Estimates from a network trained on simulations for real and hypothetical materials

Calculations on largely disordered BePt on amorphous HfO2 with ML-DFT (r2SCAN) (remark: a learned potential made the glass) yield an unrelaxed W_sep of 2.98 J/m^2.

Calculations on a-Ti₀.₅₃Ta₀.₂₉La₀.₁₈O₂.₀₆ with ML-r²SCAN+rVV10 (remark: a learned potential made the glass) yield a ρ of 5.78 g/cm^3.

Calculations on C_As in GeSi₂As₃ [C2/m] with ML-DD-RSH-CAM (remark: further charges may be stable) yield a (0/-) defect level above the top of the valence band of 0.21 eV.

With ML-hybrid DFT (HSE06), we obtain for the (101̄) Lu₆Sn₄O₁₇ surface [P2/c] (from the bulk band edges) a VBM depth below vacuum of 7.13 eV.

With ML-DFT (r2SCAN), we obtain for TaAu₅In₂ [I4/mmm] a predicted E_gap of 0.00 eV.

With ML-DFT (r2SCAN), we obtain for a-Ge₀.₉₂Ta₀.₀₈O₂.₀₄ (remark: a learned potential made the glass) a predicted energy gap including band tails of 3.86 eV.

With ML-r²SCAN+D3, we obtain for amorphous As15Se17Ga34S34 (remark: a learned potential made the glass) a predicted band gap (tail states excluded) of 2.05 eV.

With ML-DFT (r2SCAN), we obtain for Zr6AlC [R-3] a G-modulus of 46.9 GPa.

With ML-DFT (r2SCAN), we obtain for C11H18Cl3N3O3 [Pc] an electron band mass of 10.2 m_0.

Calculations on a-Sr₀.₄₇Ge₀.₁₄Sb₀.₀₉P₀.₃ with ML-r²SCAN+rVV10 (remark: a learned potential made the glass) yield a formation energy of -0.85 eV atom⁻¹.

Calculations on Cu₁₆Fe₇ScSn₈As₃₂ [I4̄2m] with ML-DFT (r2SCAN) yield a predicted E_gap of 0.00 eV.

With ML-DFT (PBEsol), we obtain for HfMgTe₂PdBr₃ [R3m] a predicted E_gap of 0.00 eV.

With ML-DFT (r2SCAN), we obtain for AgPdAsO6 [P-1] a ΔE_f of -0.62 eV atom⁻¹.

Calculations on Li5SnCl8 [Cmmm] with ML-r²SCAN+U yield a hole eff. mass of 4.2 m_0.

With ML-r²SCAN+rVV10, we obtain for the R3̄c Ga₂O₃ (011̄2)/Fm3̄m Xe (111) interface (remark: this method failed a lab check) a separation work of 0.21 J/m^2.

Calculations on the (101) AgHg₂AlSe₄ surface [I4̄2m] (from the bulk band edges) with ML-r²SCAN+rVV10 yield a VBM depth below vacuum of 5.77 eV.

Calculations on Ca₈OsO₂ [C2/m] with ML-r²SCAN+rVV10 yield a bulk elastic modulus of 28.8 GPa.

With ML-r²SCAN+rVV10, we obtain for a-Sn₀.₆₈Si₀.₁₇In₀.₁₅O₁.₉₃ (remark: a learned potential made the glass) a formation energy of -1.93 eV atom⁻¹.

Calculations on S vacancy in TlIn3S3 [Pnnm] (in the growth that favours it most) with ML-r²SCAN with HSE06 band edges (remark: further charges may be stable) yield a formation energy (E_F = E_g/2) of 0.84 eV.

With ML-DFT (r2SCAN), we obtain for MnNi₅ [Cmmm] a G-modulus of 101 GPa.

Calculations on amorphous Zr81Al10Si9 oxide with ML-r²SCAN with HSE06's shift (remark: a learned potential made the glass; this method failed a lab check) yield a predicted band gap energy by the Tauc method of 5.20 eV.

With ML-HSE06 + spin-orbit coupling, we obtain for Al0.875Ga0.125As0.0625P0.9375/GaAs0.75P0.25 on GaAs(001) (remark: this method failed a lab check) a valence band offset of Al₀.₈₇₅Ga₀.₁₂₅As₀.₀₆₂₅P₀.₉₃₇₅ with respect to GaAs₀.₇₅P₀.₂₅ of -0.73 eV.

Calculations on NiTiGeO₅ [Cc] with ML-r²SCAN+U yield an electron band mass of 2.8 m_0.

With an ML model of the study of adsorption in HSE06 (starting from r²SCAN's structures), we obtain for the (0001) surface of KZr12Ta3TiC10Se8 [P63/mcm] a HSE06 ΔE_ads(O) of 1.56 eV.

With ML-r²SCAN+rVV10, we obtain for the (101) Na₂Si₄O₉ surface [P4̄2₁m] (from the bulk band edges) a VBM depth below vacuum of 6.90 eV.

With ML-DFT (r2SCAN), we obtain for a Sn₃Sc gate electrode on amorphous HfO₂ (remark: a learned potential made the glass; this method failed a lab check) an eWF of 3.64 eV.

Calculations on a film of Im3̄m W (110) on Pmc2₁ InGaN₂ (010) [wurtzite (10-10)] with ML-r²SCAN+rVV10 with HSE06 band edges (remark: this method failed a lab check) yield an n-type Schottky barrier of -0.18 eV.

Calculations on Br_Se in GaSiAsSe [R3m] with ML-hybrid DFT (HSE06) (remark: further charges may be stable) yield a (0/-) defect level above the top of the valence band of 1.16 eV.

With ML-hybrid DFT (HSE06), we obtain for Al₂TeSe₂ [Cc] a predicted E_gap of 2.73 eV.

Calculations on MgMnRh₄Al₂ [P4/mmm] with ML-DFT (r2SCAN) yield a ħω_p of 3.81 eV.

With ML-r²SCAN+rVV10, we obtain for amorphous N64Mo21Ti15 oxide (remark: a learned potential made the glass) a modulus of elasticity in tension of 42.1 GPa.

Calculations on B_Si in Ag₆SiO₄(SO₄) [I4₁/amd] with an ML model of the study of a defect (r²SCAN, against HSE06's band edges) (remark: further charges may be stable) yield a defect formation energy at mid-gap under the most favorable growth conditions of 1.06 eV.